film of Ni₃Si on CdZnTe₂(110)
functional: ML-r²SCAN
interface energy: 1.4 J/m²

Pd(110)/monolayer WSi₂N₄ junction
functional: ML-r²SCAN+rVV10
unrelaxed work of separation: 0.8 J/m²

monoclinic Ba₂Fe₂Ge₁₂O₁₂·2H₂O in P2₁/c, neutral V_Fe, Fe-rich
functional: ML-r²SCAN+rVV10
defect formation energy: 1.5 eV

Cu(111) on La2SiO5(−101) (X1 oxyorthosilicate structure)
functional: ML-r²SCAN+rVV10
remark: this method failed a lab check
work of separation: 0.9 J/m²

monoclinic C₁₃H₁₈BrWO₃ in P2₁
functional: ML-r²SCAN+rVV10
mean electron mass: 14 electron masses

monoclinic AuAsO₄ in C2/c, W_As
functional: ML-HSE06
remark: further charges may be stable
transition level above valence band (0/-1): 3.4 eV

amorphous Sb72Sc28 oxide
functional: ML-r²SCAN
remark: a learned potential made the glass
formation energy: -2.2 eV/atom

RaCu2S2 in I4/mmm, interstitial Ra
functional: ML-r²SCAN with HSE06 band edges
remark: further charges may be stable
transition level above valence band (0/-1): 1.8 eV

W₂₇Si₂₄B₂₃H₂₆ glass (2.396 g/cm3)
functional: ML-r²SCAN+rVV10
remark: a learned potential made the glass
Young's modulus: 194 GPa

tetragonal BaSn₂O₄ in I4₁/a
functional: ML-r²SCAN
energy of formation: -2.0 eV per atom

monoclinic RhSc₃O₆ in P2₁/m, neutral V_Rh, Rh-rich
functional: ML-r²SCAN
defect formation energy: 2.3 eV

triclinic BaV₅O₁₀ in P1
functional: ML-HSE06
predicted band gap: 1.4 eV

Re(0001) on HfO2(110) (polar orthorhombic hafnia structure)
functional: ML-r²SCAN+rVV10 with HSE06 band edges
electron barrier: 2.6 eV

rhombohedral Y₈C₃NSe₄ in R3̄m
functional: ML-GGA-PBEsol
shear modulus: 75 GPa

Hf₀.₆₉Sc₀.₁₅Si₀.₁₂Al₀.₀₄O₀.₇₆₂N₀.₇₆₂ glass
functional: ML-r²SCAN
remark: a learned potential made the glass
static dielectric constant: 22

Ga₂₉Ge₂₇Se₄₄ glass
functional: ML-HSE06
remark: a learned potential made the glass
predicted gap without tail states: 2.0 eV

rhombohedral LuCuInO₄ in R3m, (112̄0) slab
functional: ML-r²SCAN+U
ionization potential: 5.3 eV

rhombohedral FeIn(AlO₃)₂ in R3̄
functional: ML-r²SCAN+U
remark: without LO-TO splitting
top optical phonon: 738 cm⁻¹

orthorhombic La₅AlCu₆ in Immm
functional: ML-r²SCAN
predicted band gap: 0.0 eV

triclinic HfGeVO₆ in P1
functional: ML-HSE06
predicted band gap: 2.9 eV

InGaSb₂(100) [zincblende (110)]/PbClF(001) stack
functional: ML-r²SCAN+rVV10
remark: this method failed a lab check
work of separation: 0.2 J/m²

P21/c La2SiO5(010) on Fm-3m SnTe(110)
functional: ML-r²SCAN+rVV10 with HSE06 band edges
valence offset (film less substrate): -3.5 eV

tetragonal Mo₃As₄ in P4/nmm, (112) slab
functional: ML-r²SCAN
work function: 4.6 eV

film of EuSi₂ on Si(110), with Ir segregated at the interface
functional: ML-r²SCAN with HSE06 band edges
remark: this method failed a lab check
electron barrier: 0.6 eV

Si₀.₆₄Ta₀.₂₆Al₀.₁O₁.₇₂₇N₀.₂₃₅ glass
functional: ML-r²SCAN
remark: a learned potential made the glass
formation energy: -2.7 eV/atom

tetragonal Ca₃TiSb₂ in P4₁2₁2
functional: ML-r²SCAN+rVV10
plasma frequency: 0.6 eV

Ba₀.₅Pb₀.₅HfO₃/La₀.₅Y₀.₅ScO₃ heterojunction (substrate: KNbO₃(001))
functional: an ML model of a dielectric-dependent hybrid + spin-orbit coupling
remark: this method failed a lab check
hole barrier from the first layer into the second: 0.5 eV

orthorhombic CrNiGa₂ in Pmmm
functional: ML-r²SCAN
energy of formation: -0.2 eV per atom

SrHfRh in P4/nmm
functional: ML-r²SCAN
predicted band gap: 0.0 eV

CaZrC3 in R-3
functional: ML-r²SCAN
bulk modulus: 129 GPa

CoSi₂(110)/monolayer SnO junction
functional: ML-r²SCAN+rVV10
unrelaxed work of separation: 1.4 J/m²

ScZn2PN4 in I-42m, (101) surface, from the bulk band edges
functional: ML-HSE06
ionization potential: 5.0 eV